At the ML-r²SCAN+U level, Cs2Na3FeSe12 [C2/c] shows a predicted minimum vertical gap between the valence and conduction bands of 0.99 eV.
According to ML-HSE06, HgBe3S4 [P-1] has a predicted minimum vertical gap between the valence and conduction bands of 3.30 eV.
At the ML-r2SCAN level, Cs3NbSnH9Ir3 [F-43m, no. 216] shows a predicted minimum vertical gap between the valence and conduction bands of 1.85 eV.
According to ML-HSE06, CsRb6NaF8 [R-3c, no. 167] has a predicted minimum vertical gap between the valence and conduction bands of 7.53 eV.
According to ML-HSE06, YAgS2 [R-3m, no. 166] has a predicted minimum vertical gap between the valence and conduction bands of 3.67 eV.
At the ML-HSE06 level, La2HoInW4O16 [P1, no. 1] (remark: 4f levels left out) shows a predicted minimum vertical gap between the valence and conduction bands of 1.78 eV.
According to ML-r2SCAN, Sr3PbMnO6 [R-3c] has a predicted minimum vertical gap between the valence and conduction bands of 1.39 eV.
According to ML-r2SCAN, LiCa2AgF8 [P4/nnc] has a predicted minimum vertical gap between the valence and conduction bands of 1.43 eV.
At the ML-r²SCAN+rVV10 level, CsKIn2I4 [P2/m] shows a predicted minimum vertical gap between the valence and conduction bands of 2.67 eV.
At the ML-HSE06 level, K2OsO2F4 [I4/mmm, no. 139] shows a predicted minimum vertical gap between the valence and conduction bands of 3.28 eV.
According to ML-r²SCAN+rVV10, Cd(SeH)I [C2/m] has a predicted minimum vertical gap between the valence and conduction bands of 2.30 eV.
At the ML-r²SCAN+U level, AgV(SO4)2 [C2/m, no. 12] shows a predicted minimum vertical gap between the valence and conduction bands of 1.46 eV.
At the ML-HSE06 level, NaTlPbI6 [P-3m1, no. 164] shows a predicted minimum vertical gap between the valence and conduction bands of 1.82 eV.
At the ML-r²SCAN+U level, Cu3BaCdO5 [Pmna, no. 53] shows a predicted minimum vertical gap between the valence and conduction bands of 1.23 eV.
According to ML-r2SCAN, ZnGa2Se4 [I-4] has a predicted minimum vertical gap between the valence and conduction bands of 2.03 eV.
At the ML-r2SCAN level, Na3MgZn2Mo2O10 [P-1, no. 2] shows a predicted minimum vertical gap between the valence and conduction bands of 0.81 eV.